# Properties predicted by machine learning

antimonene monolayer on a CoSi₂(110) electrode was studied in ML-r²SCAN+rVV10, where its unrelaxed separation energy per unit area equals 1.36 J/m^2. Fe₇NiF₈ [P4/nmm] was studied in ML-r2SCAN, where its estimated VBM–CBM gap equals 0.00 eV. Within ML-r2SCAN, the a-Al₂O₃/crystalline Mo₃Ti interface, interfacial oxygen 7 nm⁻² (remark: a learned potential made the glass) is found to have an unrelaxed interfacial separation energy per unit area of 1.82 J/m^2. A (151)-oriented surface of ScPd₃Au₂ [Cmmm] was studied in ML-r2SCAN, where its E_surf equals 1.40 J/m^2. Within ML-r²SCAN+rVV10, a (101̄0)-oriented surface of Ti₂Ge₃Te₉ [P6₃mc] is found to have a work function Φ of 4.93 eV. Within ML-r2SCAN, melt-quenched amorphous B₃₇Co₄₇Fe₁₆ (remark: a learned potential made the glass) is found to have a volumetric mass density of 7.62 g/cm^3. Ag3TeS3I [R3m] was studied in ML-r²SCAN+rVV10, where its CBM effective mass equals 0.39 m0. Within ML-HSE06, substitutional titanium on the aluminum site (TiAl) in ordered AgAlTe₀.₅Se₁.₅ [C2] (remark: further charges may be stable) is found to have an acceptor ionization energy (0/-1) of 1.87 eV. Ca₂BiTiSi₂O₉F [P1] was studied in ML-r2SCAN, where its static ε_r equals 19.0. the a-HfO₂/TaCr interface was studied in ML-r2SCAN (remark: a learned potential made the glass), where its unrelaxed interfacial separation energy per unit area equals 3.21 J/m^2. the VP₄/InGaAs₂(001) interface was studied in ML-r2SCAN, where its interface energy equals 1.04 J/m^2. A (210)-oriented surface of Cr₃Cu [Pm3̄n] was studied in ML-r2SCAN, where its E_surf equals 2.08 J/m^2. the interface of Pb₀.₅Ba₀.₅HfO₃ with CaHfO₃, (001) orientation, at the in-plane lattice constant of K₀.₅Ag₀.₅NbO₃ was studied in an ML model of a dielectric-dependent hybrid+SOC (remark: this method failed a lab check), where its valence band lineup (first layer measured from the second layer) equals 0.84 eV. Within ML-r2SCAN, Sn in Cu at 400 K is found to have a grain boundary segregation free energy of -0.63 eV. Within ML-r2SCAN, CsLaPo₂ [R3̄m] is found to have a static ε_r of 13.2. Gd₇TmW₁₂O₄₈ [Cm] was studied in ML-r2SCAN, where its E_f equals -2.82 eV per atom. Within ML-r²SCAN+rVV10 with HSE06 band edges, NaI(110)/Cu₃TaTe₄(110) is found to have a valence band lineup (film measured from the substrate) of -1.76 eV. Na₂LaYSi₂S₈ [P1̄] was studied in ML-r²SCAN and r²SCAN+rVV10, where its static ε_r equals 11.6. ordered Ba₀.₇₅Sr₀.₂₅Ra₂In₂As₄ [P2/c] was studied in ML-r²SCAN+rVV10, where its estimated VBM–CBM gap equals 0.74 eV. Within ML-r²SCAN+rVV10, Pnma Ir2Si(010) on P212121 ZnO2H2(001) (remark: this method failed a lab check) is found to have an interface separation energy of 1.65 J/m^2. V₃AsSe₂ [R3̄] was studied in ML-r²SCAN+rVV10, where its E_f equals -0.86 eV per atom. amorphous Ti71As19W10 oxide was studied in ML-r²SCAN+rVV10 (remark: a learned potential made the glass), where its volumetric mass density equals 4.25 g/cm^3. La₃Bi₂Sb₃O₁₂ [Cmc2₁] was studied in ML-r2SCAN, where its static ε_r equals 23.7. Within ML-r2SCAN, Sc₅SbSe₄ [C2/m] is found to have a free-carrier plasma frequency of 4.11 eV.